Calculated results with some random noise added

Crystal	Case	Method	Remark	Reaction energy gain for Mg_Hf(+1) + Sc_Hf(-1) → Mg_Hf–Sc_Hf(0) [eV]
monoclinic HfO2	first-neighbour pair formed by a single Sc atom replacing Hf and one Mg atom in place of a host Hf atom	approximate HSE06	the host may rearrange around Mg_Hf(+1)	0.85